Approximate values: calculated results with some random noise added.

Based on approximate hybrid DFT (HSE06), the migration barrier along [0 1 0] for interstitial arsenic diffusion in θ-Al2O3 (C2/m, No. 12, charge state -1) is estimated at 0.98 eV.
Entry for N migration by the vacancy mechanism in SrTiO3 (I4/mcm, tetragonal, on O's site, paired with a vacancy of O, charge +1) (remark: The test that the top is a first-order saddle didn't settle): approximate DFT (r2SCAN) 3D migration barrier = 1.56 eV.
Property: 3D migration barrier; system: the scandium–vacancy pair moving on the tin sublattice in rutile SnO2 (P42/mnm, No. 136, charge state -5) (remark: r2SCAN's barrier changed by -0.33 eV from the smaller supercell to the larger, so it may not be converged in the cell's size; The guest and the vacancy have formal charges of one sign, so they may repel, and be kept together only by the definition); approximate hybrid DFT (HSE06) value: about 2.6 eV.
Entry for interstitial manganese diffusion in AlAs (charge state +2, unpaired electrons: 5): approximate hybrid DFT (HSE06) 3D migration barrier = about 0.7 eV.
The approximate hybrid DFT (HSE06) result for the migration barrier along [0 0 1] of the sulfur–vacancy pair moving on the oxygen sublattice in rutile SnO2 (P42/mnm, No. 136, charge state +2) is about 2.4 eV.
Based on approximate DFT (r2SCAN), the migration barrier along [0 0 1] for interstitial hydrogen diffusion in AlN (charge state -1) is estimated at about 1.9 eV.
Turning to the zirconium–vacancy pair moving on the yttrium sublattice in rhombohedral YOF (R-3m, No. 166, charge state -2) (remark: In r2SCAN the search met a form with two or more host atoms on other elements' sites, 3.0 eV under the path's top), the approximate hybrid DFT (HSE06) migration barrier in the (0 0 1) plane amounts to 3.4 eV.
In the approximate hybrid DFT (HSE06) description of Mo migration by the interstitial mechanism in ZnS (F-43m, zinc-blende, charge 0) (remark: At the highest saddle the closed shell isn't the lowest electronic state; If the spin changes on the way, to 4 unpaired electrons, the barrier in r2SCAN could be as low as 0.73 eV; If the spin changes on the way, to 4 unpaired electrons, the barrier in HSE06 could be as low as 0.77 eV; If the spin changes on the way, to 2 unpaired electrons, the barrier in r2SCAN in the smaller cell could be as low as 1.20 eV), the 3D migration barrier is about 2.23 eV.
Modelling Sn migration by the interstitial mechanism in Si3N4 (P63/m, β-phase, charge 0) with approximate hybrid DFT (HSE06), one finds that the migration barrier along [0 0 1] is 0.39 eV.
The approximate hybrid DFT (HSE06) 3D migration barrier for interstitial titanium diffusion in garnet Y3Al5O12 (Ia-3d, No. 230, charge state +4) (remark: In r2SCAN a form with the displaced host atom further from the guest, or the host further rearranged, lies up to 0.2 eV below the lowest compact form) is 1.14 eV.
Method: approximate DFT (r2SCAN); property: migration barrier along [0 1 1]; structure: the ruthenium–vacancy pair moving on the titanium sublattice in C54 TiSi2 (Fddd, No. 70); value: 4.2 eV.
Question: For Sn migration by the interstitial mechanism in ZnO (P63mc, wurtzite, charge +4) (remark: r2SCAN's barrier changed by +0.32 eV from the smaller supercell to the larger, so it may not be converged in the cell's size; In r2SCAN another form that isn't compact lies up to 0.3 eV below the one that the barrier counts from), what is the migration barrier in the (0 0 1) plane in approximate DFT (r2SCAN)? Answer: about 1.24 eV.
System: the niobium–vacancy pair moving on the tin sublattice in rutile SnO2 (P42/mnm, No. 136, charge state -3); functional: approximate hybrid DFT (HSE06); migration barrier along [0 0 1]: 3.65 eV.
For interstitial platinum diffusion in bulk 2H-WSe2 (P63/mmc, No. 194, charge state 0), the approximate DFT (r2SCAN) migration barrier in the (0 0 1) plane is about 1.4 eV.
Note that the approximate hybrid DFT (HSE06) 3D migration barrier for the boron–vacancy pair moving on the gallium sublattice in GaAs (charge state -3) is 3.07 eV.
The predicted migration barrier along [0 1 0] for the chlorine–vacancy pair moving on the oxygen sublattice in θ-Al2O3 (C2/m, No. 12, charge state +3), using approximate hybrid DFT (HSE06), is 2.44 eV.
Approximate hybrid DFT (HSE06) puts the migration barrier along [0 0 1] for interstitial platinum diffusion in α-quartz SiO2 (P3221, No. 154, charge state 0) at 0.16 eV.
Approximate hybrid DFT (HSE06) | interstitial tungsten diffusion in rutile SnO2 (P42/mnm, No. 136, charge state +3, unpaired electrons: 1) (remark: r2SCAN's barrier changed by +0.36 eV from the smaller supercell to the larger, so it may not be converged in the cell's size; In r2SCAN, at the lowest form, a mostly filled level lies 0.40 eV above the host's conduction edge, so with that method's gap the defect may not hold this charge there) | migration barrier in the (0 0 1) plane | 1.72 eV
